The ML-estimated κ_L characteristic of CrNiGeAuSe5 is 1.67 W/(m K).